Estimates, from a fitted model

Columns: ML-estimated H_V [HV]; ML-estimated highest optical phonon frequency [cm⁻¹]; ML-estimated Young's modulus [gigapascals]
barium titanium aluminum phosphide Ba4TiAl3P7 | 490 470 76
Si0.91Ge0.09C | 2900 900 429
Zn0.75Fe0.25Cu2GeSe4 | 290 270 70
Cu0.64Ni0.946Ge0.0828Si0.3312 | 659 370 195
niobium boride NbB12 | 3100 1100 471
manganese boride Mn3B | 1300 590 292
strontium samarium copper oxide SrSmCuO3 | 571 620 105
calcium nickel niobium oxide Ca3NiNb2O9 | 900 820 196
CaSn4 intermetallic | 140 160 51
Y11Rh4Sn6 intermetallic | 430 210 95
thallium selenide Tl5Se3 | 72 160 25.7
magnesium cobalt zirconium oxide Mg0.95Co0.05ZrO3 | 1100 720 242
lanthanum holmium tantalum oxide La2HoTaO7 | 778 830 193
ScRu2Si1.81P0.19 | 1100 490 243
potassium manganese telluride K2MnTe3 | 90 220 21.2
La0.85Eu0.15B5.7C0.029 | 2500 1300 268
neodymium aluminum oxide Nd3Al5O12 | 1500 860 255
Ti2.22Ni2Sn0.78 intermetallic | 1100 330 187
MnSiB2 | 2000 770 375
zirconium tantalum boride Zr0.74Ta0.26B2 | 2300 820 539
scandium silicide Sc3Si2 | 900 370 171
ScCrCoNi | 518 300 154
scandium rhodium nitride ScRh3N | 558 490 236
BaLuCuS3 (space group Cmcm) | 300 290 84
NdSbP2O | 500 580 83
strontium dysprosium copper oxide SrDyCuO3 | 571 640 107
titanium scandium arsenide Ti4ScAs3 | 732 330 188
Li1.7Na0.3SO4 | 250 1200 56
Ti3W7 intermetallic | 800 320 273
ScRh3N0.6C0.4 | 519 600 230
Fe3N1.0368P0.0432 | 900 660 191
LaTl2 (space group P-3m1) | 120 120 60